A fitted model's guesses for known or invented materials

Formula, Symmetry, Theory, Result
PtSnO2, Cm, "ML-r2SCAN, quasi-harmonic to first order", mean linear thermal expansion coefficient at room temperature from r2SCAN 5 10⁻⁶/K
SnGeSe2, P21/c, "ML-r2SCAN, quasi-harmonic to first order", mean linear thermal expansion coefficient at room temperature from r2SCAN 14 10⁻⁶/K
Ga3O, P-31c, ML-DFT-r2SCAN, average linear thermal expansivity at room temperature 17 10⁻⁶/K
VAlO4, I41/amd, ML-DFT-r2SCAN, average linear thermal expansivity at room temperature 5 10⁻⁶/K
AgRuSc2, P4/mmm, ML-DFT-r2SCAN, average linear thermal expansivity at room temperature 11 10⁻⁶/K
MgGeSe2, Pm, "ML-r2SCAN+rVV10, quasi-harmonic to first order", mean linear thermal expansion coefficient at room temperature from r2SCAN 9 10⁻⁶/K
Sn2In2O5, P2/c, "ML-r2SCAN, quasi-harmonic to first order", mean linear thermal expansion coefficient at room temperature from r2SCAN 9 10⁻⁶/K
Ga8Li19C48, P-3m1, "ML-r2SCAN, quasi-harmonic to first order", mean linear thermal expansion coefficient at room temperature from r2SCAN 14 10⁻⁶/K
Ni2SiO4, Fd-3m, "ML-r2SCAN, quasi-harmonic to first order", mean linear thermal expansion coefficient at room temperature from r2SCAN 6 10⁻⁶/K
Ga2ZnO4, Fd-3m, ML-DFT-r2SCAN, average linear thermal expansivity at room temperature 7 10⁻⁶/K
InTaTiC, Pmmm, "ML-r2SCAN, quasi-harmonic to first order", mean linear thermal expansion coefficient at room temperature from r2SCAN 7 10⁻⁶/K
elpasolite FeNaK2F6, -, "ML-r2SCAN, quasi-harmonic to first order", mean linear thermal expansion coefficient at room temperature from r2SCAN 30 10⁻⁶/K
C8H6ClNO2, P212121, "ML-r2SCAN, quasi-harmonic to first order", mean linear thermal expansion coefficient at room temperature from r2SCAN 22 10⁻⁶/K
Nb3S4, P63/m, ML-DFT-r2SCAN, average linear thermal expansivity at room temperature 8 10⁻⁶/K
AuMg2Ge, Pmmn, "ML-r2SCAN, quasi-harmonic to first order", mean linear thermal expansion coefficient at room temperature from r2SCAN 21 10⁻⁶/K
Hf3GeO8, I-42m, "ML-r2SCAN, quasi-harmonic to first order", mean linear thermal expansion coefficient at room temperature from r2SCAN 7 10⁻⁶/K
benitoite-type TiBaGe3O9, -, "ML-r2SCAN, quasi-harmonic to first order", mean linear thermal expansion coefficient at room temperature from r2SCAN 3 10⁻⁶/K
La2S3, Fddd, ML-DFT-r2SCAN, average linear thermal expansivity at room temperature 9 10⁻⁶/K
LaMgSn6, P4/mmm, "ML-r2SCAN, quasi-harmonic to first order", mean linear thermal expansion coefficient at room temperature from r2SCAN 21 10⁻⁶/K
Sc3CN, Pm-3m, ML-DFT-r2SCAN, average linear thermal expansivity at room temperature 7 10⁻⁶/K
Ba3BeO4, P-4, ML-r2SCAN+U, average linear thermal expansivity at room temperature 14 10⁻⁶/K
TlCuGeMo2P4, Cm, ML-DFT-r2SCAN, average linear thermal expansivity at room temperature 10 10⁻⁶/K
C3H4KN7O, P21, ML-DFT-r2SCAN, average linear thermal expansivity at room temperature 25 10⁻⁶/K
Zr12Cu4GeO33, P21/m, "ML-r2SCAN, quasi-harmonic to first order", mean linear thermal expansion coefficient at room temperature from r2SCAN 7 10⁻⁶/K